Properties predicted by machine learning for materials that may not exist (not simulated directly):

Q: What does ML-r2SCAN+rVV10 with HSE06 band edges give for hexagonal Ru (0001)/monoclinic AlGa3N4 (010) [wurtzite (11-20)] (remark: this method failed a lab check)?
A: The barrier height ΦBp is 2.20 eV.

Task: estimate the ML-r2SCAN+rVV10 with HSE06 band edges result for cubic VH2 (111)/cubic SrTiO3 (100), lattice match 3 (remark: this method failed a lab check).
Answer: barrier height ΦBp 3.00 eV

Task: estimate the ML-r2SCAN+rVV10 with HSE06 band edges result for hexagonal Ti (10-11)/cubic GaSb (110), lattice match 4 (remark: this method failed a lab check).
Answer: barrier height ΦBp 0.24 eV

Q: What does ML-r2SCAN+rVV10 with HSE06 band edges give for hexagonal Ti2AlC (0001)/fluorite ThO2 (111) (remark: this method failed a lab check)?
A: The barrier height ΦBp is 4.72 eV.

Task: estimate the ML-r2SCAN+rVV10 with HSE06 band edges result for Pm-3m MgAg(111) on P-3m1 La2O2Se(0001) (remark: this method failed a lab check).
Answer: barrier height ΦBp 2.46 eV

Q: What does ML-r2SCAN+rVV10 with HSE06 band edges give for tetragonal YSi2 (001)/cubic CaTe (100) (remark: this method failed a lab check)?
A: The barrier height ΦBp is 0.75 eV.

Task: estimate the ML-r2SCAN+rVV10 with HSE06 band edges result for R-3m Pt3Te4(0001) on Fm-3m SrF2(111) (remark: this method failed a lab check).
Answer: barrier height ΦBp 4.72 eV

Q: What does ML-r2SCAN+rVV10 with HSE06 band edges give for orthorhombic YGe (010)/hexagonal SrCuAs (11-20), lattice match 4 (remark: this method failed a lab check)?
A: The barrier height ΦBp is 0.15 eV.

Task: estimate the ML-r2SCAN+rVV10 with HSE06 band edges result for tetragonal NbP (001)/orthorhombic GeSe (001) (remark: this method failed a lab check).
Answer: barrier height ΦBp 0.70 eV

Task: estimate the ML-r2SCAN+rVV10 with HSE06 band edges result for Im-3m Mo(110) on R3m MoS2(0001) (remark: this method failed a lab check).
Answer: barrier height ΦBp 0.75 eV

Task: estimate the ML-r2SCAN+rVV10 with HSE06 band edges result for tetragonal TaAs (001)/pyrochlore Gd2Sn2O7 (110) (remark: this method failed a lab check; 4f levels left out).
Answer: barrier height ΦBp 3.60 eV

Q: What does ML-r2SCAN+rVV10 with HSE06 band edges give for TaN (10-10) (P-6m2)/rhombohedral KTbS2 (10-14) (remark: this method failed a lab check; 4f levels left out)?
A: The barrier height ΦBp is 1.28 eV.